Surrogate-model predictions

the Pd(100)/HgCdTe2(100) [zincblende (110)] interface was studied in ML-predicted r2SCAN+rVV10 (remark: this method failed a lab check: work of separation), where its work of separation equals 2 J/m². Within ML-predicted r2SCAN+rVV10, the Ag(110)/V3B4(112) interface is found to have a work of separation of 2.29 J/m².